Estimates, from a fitted model

Table. ML-estimated bandgap [eV].
Al$_{0.99}$Hg$_{0.01}$Sb$_{0.99}$Te$_{0.01}$ is 1.63
CrFeSn$_2$O$_6$ is 1.65
SiCo$_4$F$_{15}$ is 3.45
CsCeGe$_{0.15}$Si$_{0.85}$S$_4$ is 2.88
NaSmBi$_2$S$_6$ is 1.10
Yb4Pb7S13 is 1.17
Al$_2$Y$_2$BaO$_7$ is 5.63
Bi$_3$Cd$_4$GdO$_{10}$ is 2.78
Ga1.8Al0.2HgS4 is 2.88
Ba3AsN is 1.06
NiC$_2$Sb$_2$ is 0.75
Al$_2$FeSe$_2$S$_2$ is 1.81
Eu$_{4.95}$Sm$_{0.05}$Ru$_2$O$_{12}$ is 1.42
Mg0.15Zn4Cd0.85Se4S is 2.58
Cu3.92Cs0.08Sn7S16 is 0.96
Mn$_{3.8}$Ca$_{0.2}$Nb$_2$O$_9$ is 2.78
LiV0.98P0.02CuO4 is 2.22
Lu$_{0.7}$Nd$_{0.3}$VO$_4$ is 3.59
LiNdEuS$_3$ is 1.83
Zn$_{0.81}$Hg$_{0.19}$Se is 1.57
GaAs$_{0.06}$N$_{0.94}$ is 2.70
AlHg3Te2Br2Cl3 is 2.57
KYCrO5 is 2.10
BS$_8$O$_4$ is 3.22
Zn$_{0.9}$Hg$_{0.1}$S is 2.86
Al$_4$GaNa$_3$O$_9$ is 5.25
Mg$_{0.25}$Hg$_{0.75}$PSe$_3$ is 1.87
Pb$_{0.5}$Sr$_{0.5}$Se is 1.47
Mg$_{2.9}$Zn$_{0.1}$Sb$_2$ is 0.86
Cs$_3$Sb$_{0.2}$Bi$_{1.8}$Cl$_9$ is 3.04
Co2(OH)3Ta is 1.35
Zr$_3$Tb$_4$S$_6$O$_6$ is 2.31